Surrogate-model predictions

Calculations on a pair made of a lutetium-on-hafnium substitution and a silicon-on-oxygen substitution in monoclinic HfO2 (space group P2_1/c) with estimated HSE yield a binding energy (energy cost of separating the pair) for neutral pair from neutral constituents of 2.98 eV.
Calculations on a pair made of an iron-on-germanium substitution and a strontium-on-germanium substitution in rutile GeO2 with ML-predicted HSE yield a binding energy (energy cost of separating the pair) for (Fe_Ge-Sr_Ge)[-3] from Fe_Ge[-1] + Sr_Ge[-2] of -0.7 eV.